Task: estimate the ML-r2SCAN with HSE06's shift result for glassy (Y0.56Ga0.44)2O3 (remark: a learned potential made the glass; this method failed a lab check).
Answer: predicted Tauc gap 4.56 eV

Q: What does ML-r2SCAN with HSE06's shift give for glassy Ag-Te-S (38 at.% Te and 21 at.% S, balance Ag) (remark: a learned potential made the glass; this method failed a lab check)?
A: The predicted Tauc gap is 0.66 eV.

Task: estimate the ML-r2SCAN with hybrid band edges result for the Rh0.7La0.3O1.5/4H-SiC interface (remark: a learned potential made the glass; this method failed a lab check).
Answer: electron barrier -0.26 eV

Task: estimate the ML-r2SCAN+rVV10 result for P21/m ZrSe3(001) on P42/nmc HfO2(001) (remark: this method failed a lab check).
Answer: work of separation 0.35 J/m²

Task: estimate the ML-DD-RSH-CAM result for yttrium on the barium site in BaY2Si3O10 [P-1] (remark: further charges may be stable).
Answer: transition level above valence band (0/-1) 7.88 eV

Task: estimate the ML-DFT (r2SCAN) result for a Sc3Si5/InGaP2(110) Schottky contact.
Answer: interface energy 0.05 J/m²

Q: What does ML-r2SCAN+rVV10 give for LiNbO2 [R3m]?
A: The bulk modulus is 162 GPa.

Q: What does ML-DFT (r2SCAN) give for Bi3Ga4Se [R-3m]?
A: The bulk modulus is 34.6 GPa.

Task: estimate the ML-hybrid DFT (HSE06) result for the (011) facet of K4Nb2S6·4H2O [P21/c] (from the bulk band edges).
Answer: ionization potential 5.04 eV

Q: What does ML-DFT (r2SCAN) give for Lu2SnO5 [Pnma] (remark: without LO-TO splitting)?
A: The highest zone-center phonon frequency is 741 cm⁻¹.

Q: What does ML-r2SCAN+rVV10 give for La2V2BiN [P4mm]?
A: The bulk modulus is 77 GPa.

Task: estimate the ML-r2SCAN+rVV10 result for CsAlTe2 [R-3m].
Answer: hole mass 0.72 m_e

Task: estimate the ML-r2SCAN+rVV10 result for NbI4 [C2/m].
Answer: mean lattice thermal conductivity with one isotope of each element at 300 K by the Boltzmann equation in r2SCAN 1.36 W/(m K)

Q: What does ML-DFT (r2SCAN) give for La2AlNi4Mo3 [Fddd]?
A: The bulk modulus is 132 GPa.

Q: What does ML-r2SCAN with HSE06 band edges give for Si on Ga's site in Ba2MgGa2P4 [C2/m] (remark: further charges may be stable)?
A: The transition level above valence band (+1/0) is 0.89 eV.

Task: estimate the ML model of a dielectric-dependent hybrid + spin-orbit coupling result for the BiGaO3–KNb0.25Ta0.75O3 heterointerface, strained to Ba0.5Sr0.5HfO3 (001) (remark: this method failed a lab check).
Answer: electron barrier from the first layer into the second -0.11 eV

Task: estimate the ML-DFT (r2SCAN) result for Ca and Mg on each other's sites in CaMg2N2 [P-3m1] (charge: 0).
Answer: energy to exchange two nearby atoms 2.06 eV

Task: estimate the ML-DFT (r2SCAN) result for a dilute Pd solute in Rh [Fm-3m].
Answer: heat of solution from its element 0.32 eV

Q: What does ML-r2SCAN+U give for NaHoF4 [C2] (remark: 4f levels left out)?
A: The predicted band gap is 7.56 eV.

Task: estimate the ML-HSE06 on a learned potential's paths result for beryllium vacancy diffusion in BeP2 [P43212] (ion charge: 2, path: the easiest).
Answer: migration barrier 2.03 eV

Task: estimate the ML-r2SCAN+rVV10 result for Tl2SrTe2 [R-3m].
Answer: hole mass 0.293 m_e

Q: What does ML-r2SCAN with HSE06 band edges give for the hydrogen interstitial in Ba3V2O8 [R-3m] (remark: further charges may be stable)?
A: The transition level above valence band (0/-1) is 4.68 eV.

Q: What does ML-r2SCAN+rVV10 give for La14AlP3Se10 [I-42m]?
A: The plasma frequency is 3.26 eV.

Q: What does ML-DFT (r2SCAN) give for Pt2AlGe [P21/c]?
A: The shear modulus is 64 GPa.

Task: estimate the ML-r2SCAN+rVV10 result for Fe2SBr2 [Pc].
Answer: mean electron effective mass 9.1 electron masses

Q: What does ML-DFT (r2SCAN) give for Si and C on each other's sites in Si31C33 [P3m1] (charge: 0)?
A: The energy to exchange two nearby atoms is 3.69 eV.

Q: What does ML-DFT (r2SCAN) give for the (013) facet of Cu3Ga4In2 [Immm]?
A: The surface energy is 0.72 J/m².

Task: estimate the ML-hybrid DFT (HSE06) result for C20H16Cl6N4O4 [P-1].
Answer: predicted band gap 2.73 eV

Q: What does ML-hybrid DFT (HSE06) give for GaSb3O6(PO4)2 [R-3m]?
A: The predicted band gap is 4.09 eV.

Q: What does ML-DFT (r2SCAN) give for Y3Rh2In3 [P-62m]?
A: The shear modulus is 35.4 GPa.

Task: estimate the ML-HSE06 + spin-orbit coupling result for the Al0.125In0.875P–In0.875Al0.125As0.5625P0.4375 heterointerface, strained to InP (001) (remark: this method failed a lab check).
Answer: electron barrier from the first layer into the second -0.26 eV

Task: estimate the ML-hybrid DFT (HSE06) result for C6H4N2O7 [P21].
Answer: predicted band gap 3.30 eV